Source of all values: a machine-learned model estimating the named method's output, not calculations or measurements. Some random noise has been added.

Applied to the interface between Pt(001) and lithium niobate-type LiTaO3(10-10) containing Si at 0.59 monolayer coverage (remark: not checked against measurements), ML-estimated r2SCAN gives the relaxed work of adhesion as 1.1 J/m2.
Result for the Cr(110)/rock salt-type VN(110) interface after the addition of an amount of P equivalent to 1/4 ML (remark: this method has passed no lab check, and failed one on pairs that react), ML-estimated r2SCAN+rVV10 level, work of separation (relaxed, with the impurity staying on whichever surface gives the lower energy): 2.03 J/m².
Question: For Rh(111) on Sr-ended SrHfO3(101) (orthorhombic perovskite structure) with Cl at a coverage of 1/2 ML between them (remark: this method failed a lab check: a work of adhesion's change between two substrates), what is the relaxed work of separation (cost per unit area of detaching the film, with the impurity on the more favourable face) in ML-estimated r2SCAN+rVV10? Answer: 0.76 J/m2.
We consider a layer of CoAl(110) on a substrate of TiC(001) (rock salt structure) with 7.1 atoms/nm² of C sandwiched between them (remark: not checked against measurements), for which the ML-estimated r2SCAN interfacial work of separation is 3.97 J/m².
The relaxed interfacial work of separation obtained with ML-estimated r2SCAN+rVV10 for Ga(010) on fluorite-type NiSi2(110) with a sheet density of 1.1e15 C atoms per cm² trapped beneath the film (remark: this method has passed no lab check, and failed one on pairs that react) is 1.3 J/m².
The table lists the ML-estimated r2SCAN+rVV10 relaxed interfacial work of separation for an overlayer of Zn(0001) on Ti-ended Ti2AlC(0001) (211 MAX structure) with an amount of Cl equivalent to 1/3 ML at the buried interface (remark: this method has passed no lab check, and failed one on pairs that react) as 0.48 J/m2.
Checked the ML-estimated r2SCAN+rVV10 work of separation after relaxation for a film of NiAl(110) on γ-LiAlO2-type LiAlO2(100) with O at 3.9 atoms per nm² at the interface (remark: this method failed a lab check: a work of adhesion's change between two substrates) and got 0.72 J/m2.
We consider Cr(110) on rutile-type TiO2(100) with O at a coverage of 1/3 ML between them (remark: not checked against measurements), for which the ML-estimated r2SCAN relaxed separation work is 1.16 J/m².
If you need the relaxed work of separation (impurity left on the energetically preferred surface) for an interface holding 0.25 ML of Cr between W(110) and Nb2C(0001) (anti-CdI2 structure) (remark: this method has passed no lab check, and failed one on pairs that react), ML-estimated r2SCAN+rVV10 gives about 4.7 J/m2.
Modelling Pt(001) deposited over Cl at an areal density of 5.7 nm^-2 on La2SiO5(100) (X1 oxyorthosilicate structure) (remark: this method failed a lab check: a work of adhesion's change between two substrates) with ML-estimated r2SCAN+rVV10, one finds that the relaxed film-substrate work of separation is about 0.5 J/m2.
With ML-estimated r2SCAN+rVV10, the relaxed work of separation for the Au(001)/ZrO2(210) (polar orthorhombic hafnia structure) junction incorporating Zr impurities at 2.6e14 cm⁻² (remark: this method failed a lab check: a work of adhesion's change between two substrates) is 1.9 J/m2.
ML-estimated r2SCAN+rVV10 predicts the relaxed work of separation for the RuAl(110)-on-YAlO3(100) (orthorhombic perovskite structure) interface carrying 11.8 S atoms per square nanometre (remark: this method failed a lab check: a work of adhesion's change between two substrates) to be 0.48 J/m².
Estimated relaxed adhesion energy (work per area to split the interface, minimized over which surface keeps the impurity) for Ru(0001) on BaO-ended BaZrO3(001) (cubic perovskite structure) with 9.5 atoms of C per square nanometre trapped beneath the film (remark: not checked against measurements) (ML-estimated r2SCAN): 1.2 J/m².
